These calculated values have been blurred a little, so none is exact

monoclinic HfO2 (P21/c), Lu on Hf's site next to Sn on Hf's site | approximate HSE06 | pairing energy (Lu_Hf⁻¹ + Sn_Hf⁰ ⇌ (Lu_Hf–Sn_Hf)⁻¹, positive means attraction) 0.03 eV